Surrogate-model predictions

surrogate HSE06 gives a rhenium–scandium defect pair (ReHf–ScHf) in ferroelectric orthorhombic HfO₂ an E_bind (Re_Hf[+1] + Sc_Hf[−1] → (Re_Hf-Sc_Hf)[0], positive if bound) of 0.23 eV.

surrogate HSE06 gives the complex formed by substitutional fluorine on the silicon site and the vanadium interstitial in 3C-CSi an E_bind (Fermi level at the valence band maximum, positive if bound) of -0.33 eV.